BL AgC6N6H4Ge2
functional: ML-r2SCAN+rVV10
remark: this method failed a lab check
work of separation: 0.262 J/m²

(101) orthorhombic C8H6N2O4 surface (C222_1)
functional: ML-r2SCAN meta-GGA
ionization potential: 6.30 eV

amorphous As48Sb11Sn7Te34
functional: ML-r2SCAN+rVV10
remark: a learned potential made the glass
density: 5.54 g/cm³

BaSrTi2O6(100) [I4mm] [perovskite (110)]/MgCO3(10-14) [R-3c] junction
functional: ML-r2SCAN+rVV10
remark: this method failed a lab check
work of separation: 1.02 J/m²

(121) orthorhombic SrGa3In3 surface (Pmmn)
functional: ML-r2SCAN+rVV10
work function: 3.92 eV

orthorhombic Zn2SnSiN4 (Pmn2_1), Gd_{Zn}
functional: ML-r2SCAN with HSE06 band edges
remark: further charges may be stable; 4f levels left out
transition level above valence band (+1/0): 2.52 eV

P42/mnm IrO2(110) on F-43m AlSb(100)
functional: ML-r2SCAN+rVV10 with HSE06 band edges
remark: this method failed a lab check
electron barrier: 1.24 eV

BiOBr(001) [P4/nmm]/Ge2Sb2Te5(0001) [P-3m1]
functional: ML-r2SCAN+rVV10 with HSE06 band edges
valence offset (film less substrate): -3.10 eV

S10NiGeSb4 (I422)
functional: ML-r2SCAN meta-GGA
predicted band gap: 0.77 eV

Er contact to AlAs(001)
functional: ML-r2SCAN meta-GGA
interface energy: -2.15 J/m²

crystalline NbZrN2 on an Al2O3 substrate, with 7 interfacial O atoms per nm²
functional: ML-r2SCAN meta-GGA
remark: a learned potential made the glass; this method failed a lab check
effective work function: 5.21 eV

1L α-In2Se3 (tetrahedral In down) on a Cu(111) electrode
functional: ML-r2SCAN+rVV10 with HSE06 band edges
remark: this method failed a lab check
electron barrier: 0.28 eV